Output of a DFT surrogate for possibly hypothetical materials (not first-principles results)

When Hg3RhSe4Br in P6_3mc is calculated with ML-r2SCAN+rVV10 and r2SCAN, the largest harvesting figure is 0.22 GPa.

When CsCdAlTe3 in C222_1 is calculated with ML-r2SCAN+rVV10 and r2SCAN, the largest harvesting figure is 0.14 GPa.

We ran ML-PBEsol+U on NaSrAsS4 in Ama2 and found that its largest harvesting figure is 5.07 GPa.

When CaIn2TiO6 in R3 is calculated with ML-r²SCAN, the largest harvesting figure is 5.19 GPa.

When YAgS2 in P2_12_12_1 is calculated with ML-r²SCAN, the largest harvesting figure is 0.28 GPa.

When Ba3Ta6Hf4O26 in P-62m is calculated with ML-r²SCAN, the largest harvesting figure is 1.22 GPa.

We ran ML-r²SCAN on YPO4 (yttrium phosphate) in P6_222 and found that its largest harvesting figure is 0.02 GPa.

We ran ML-r²SCAN on CaGe2P2 in P4_2mc and found that its largest harvesting figure is 0.57 GPa.

We ran ML-r2SCAN+rVV10 and HSE06 on NaCuCl3 in P6_122 and found that its largest harvesting figure is 0.00 GPa.

We ran ML-r²SCAN on K2CdGeTe4 in Pmn2_1 and found that its largest harvesting figure is 0.50 GPa.

When NaLuMo3O8 in P3m1 is calculated with ML-r2SCAN+U, the largest harvesting figure is 1.16 GPa.

We ran ML-r2SCAN+U and HSE06 on RbScF4 in P-62m and found that its largest harvesting figure is 0.30 GPa.

When Cu4V2O9 in P2_1 is calculated with ML-r²SCAN, the largest harvesting figure is 1.05 GPa.

We ran ML-PBEsol+U on TaTi2VO8 in P3 and found that its largest harvesting figure is 2.65 GPa.

We ran ML-r²SCAN on Ni2HfSnO6 in R3 and found that its largest harvesting figure is 2.58 GPa.

When CdAlGaSeTe3 in P1 is calculated with ML-r²SCAN, the largest harvesting figure is 0.15 GPa.

When K2B2Si3O10 in Fdd2 is calculated with ML-r²SCAN, the largest harvesting figure is 0.98 GPa.

When Tl6Ge2Mo2O13 in Imm2 is calculated with ML-r²SCAN, the largest harvesting figure is 1.43 GPa.

We ran ML-r²SCAN on Sr2Sb2Se5 in Ima2 and found that its largest harvesting figure is 2.41 GPa.

We ran ML-r²SCAN on InHfSbO6 in P42nm and found that its largest harvesting figure is 0.28 GPa.

We ran ML-r²SCAN on Y5Ag3Te6H2S4 in P2_12_12_1 and found that its largest harvesting figure is 0.24 GPa.

We ran ML-r2SCAN+rVV10 and r2SCAN on Cr4(P2S6)3 in C2 and found that its largest harvesting figure is 0.12 GPa.

We ran ML-r²SCAN on Cu2CdSiSeS3 in Cm and found that its largest harvesting figure is 1.17 GPa.

We ran ML-r2SCAN+rVV10 and r2SCAN on Cs2Ag2ZrSe4 in C222 and found that its largest harvesting figure is 0.19 GPa.